rubidium chloride (110) (Fm-3m) deposited on rubidium hexachloroplatinate (111) (Fm-3m) by ML-r2SCAN+rVV10 (remark: this method failed a lab check) -> work of separation 0.26 J/m²
O$_{6}$Se$_{2}$V (I4/mcm) by ML-DFT-HSE06 -> electronic permittivity 3.81
Mg7Ge8TeO26 (R-3c), at 300 K by ML-DFT-r2SCAN -> isotopically pure lattice thermal conductivity 10.0 W/(m K)
palladium(II) selenite (PdSeO$_{3}$) (P2$_{1}$/m), N substituting for O by ML-DD-RSH-CAM (remark: further charges may be stable) -> transition level above valence band (0/-1) 2.46 eV